# ML estimates for known or invented materials (not first-principles results)

ML-r2SCAN gives melt-quenched amorphous Si–Sc–O–N (32.3 at.% Si, 3.2 at.% Sc, 54.8 at.% O and 9.7 at.% N) (remark: a learned potential made the glass) an energy of formation per atom of -2.63 eV atom⁻¹.
ML-r2SCAN predicts that amorphous Si44Sc24Ti17Y15 oxide (remark: a learned potential made the glass) has an energy of formation per atom of -3.25 eV atom⁻¹.
ML-r2SCAN predicts that amorphous S90Ta10 oxide (remark: a learned potential made the glass) has an energy of formation per atom of -2.04 eV atom⁻¹.
ML-r2SCAN predicts that melt-quenched amorphous Si–Al–Ta–O–N (18.8 at.% Si, 14.2 at.% Al, 5.4 at.% Ta, 40.7 at.% O and 21 at.% N) (remark: a learned potential made the glass) has an energy of formation per atom of -2.27 eV atom⁻¹.
ML-r2SCAN+D3 predicts that melt-quenched amorphous AlAsSbTeSe (atomic ratio Al:As:Sb:Te:Se = 8:25:11:15:41) (remark: a learned potential made the glass) has an energy of formation per atom of -0.16 eV atom⁻¹.
ML-r2SCAN predicts that melt-quenched amorphous Si–Mg–O (25.1 at.% Si, 12.4 at.% Mg and 62.5 at.% O) (remark: a learned potential made the glass) has an energy of formation per atom of -2.91 eV atom⁻¹.
ML-r2SCAN+D3 gives melt-quenched amorphous GeAsTeSe (atomic ratio Ge:As:Te:Se = 14:24:22:40) (remark: a learned potential made the glass) an energy of formation per atom of -0.02 eV atom⁻¹.
ML-r2SCAN+D3 gives silicon-antimony-sulfur glass (24 at.% Si, 29 at.% Sb and 47 at.% S) (remark: a learned potential made the glass) an energy of formation per atom of -0.37 eV atom⁻¹.
ML-r2SCAN gives amorphous Sb82Al18 oxynitride with 33% N (remark: a learned potential made the glass) an energy of formation per atom of -1.36 eV atom⁻¹.
ML-r2SCAN+D3 gives melt-quenched amorphous GaGeS (atomic ratio Ga:Ge:S = 20:27:53) (remark: a learned potential made the glass) an energy of formation per atom of -0.39 eV atom⁻¹.
ML-r2SCAN predicts that amorphous Al65Si35 oxynitride with 15% N (remark: a learned potential made the glass) has an energy of formation per atom of -2.72 eV atom⁻¹.
ML-r2SCAN gives melt-quenched amorphous Si–Al–Ti–Mg–O (12.6 at.% Si, 11.5 at.% Al, 7.8 at.% Ti, 5.2 at.% Mg and 63 at.% O) (remark: a learned potential made the glass) an energy of formation per atom of -3.02 eV atom⁻¹.